| formula | space group | functional | predicted E_gap [eV] |
|---|---|---|---|
| Cl6SnTc | R-3 | ML-DFT-HSE06 | 2.00 |
| Cl3I2Sr | P-1 | ML-GW (G0W0 from HSE06) | 3.40 |
| ThH20C7Br2N2 | P21/m | ML-DFT-HSE06 | 5.81 |
| CaO3Zn2 | Cmc21 | ML-GW (G0W0 from r2SCAN) | 3.96 |
| AuLu5S8 | I-4 | ML-DFT-HSE06 | 2.40 |
| BiGeISe2 | C2/m | ML-DFT-HSE06 | 1.21 |
| Na3CaCdCuF11 | P1 | ML-DFT-HSE06 | 1.89 |
| AgPd2PtS4 | P42/m | ML-DFT-HSE06 | 0.05 |
| C36H34CoN2O6 | P-1 | ML-DD-RSH-CAM with spin-orbit coupling | 4.63 |
| CsNa3Nb2O9Ti | P21/m | ML-HSEsol | 4.38 |
| FePaSe | I4/mmm | ML-DFT-HSE06 | 0.00 |
| La2NiSe5Si | Cmc21 | ML-DFT-HSE06 | 0.58 |
| LiNp2O8Ta | P-1 | ML-DD-r2SCANH with spin-orbit coupling | 2.94 |
| BaHfSb2 | R-3m | ML-DFT-HSE06 | 0.00 |
| B4O5S | P1 | ML-DFT-HSE06 | 5.54 |
| Cl31CuRe8S8Te8 | P1 | ML-HSE06+D3 | 2.11 |
| AlBe2GaMg4Te20Zn12 | P1 | ML-DFT-HSE06 | 1.77 |
| Al11La4O28VY2 | C2 | ML-DFT-HSE06 | 4.33 |
| CuZrAu2O6 | C2/c | ML-DFT-HSE06 | 2.69 |
| Cs2PdF4 | I4/mmm | ML-DFT-HSE06 | 3.95 |
| Mg2Sc2SnTa2Zn2 | P-1 | ML-DFT-HSE06 | 0.00 |
| Ga2O4Ra | P63 | ML-DFT-HSE06 | 4.64 |
| Ba3H2O6Ti3 | Cmcm | ML-DFT-HSE06 | 0.52 |
| CdHgK4Te2 | R-3m | ML-DFT-HSE06 | 2.10 |
| KAg3Se2 | P-3m1 | ML-DFT-HSE06 | 1.90 |
| Ti2TcO6 | P2/m | ML-DFT-HSE06 | 2.27 |
| Co4Ga3 | I4/mmm | ML-DFT-HSE06 | 0.00 |
| K2NaCaCl5 | Cmc21 | ML-DFT-HSE06 | 6.42 |
| K2CeSe3 | Cmcm | ML-DD-RSH-CAM with spin-orbit coupling | 2.40 |
| As3Bi3Cr4Ti2 | P2/c | ML-HSEsol | 0.00 |
| B3Ca11FeN11 | C2/c | ML-DFT-HSE06 | 1.81 |
| InNa2RbSb2 | Ibam | ML-DFT-HSE06 | 1.00 |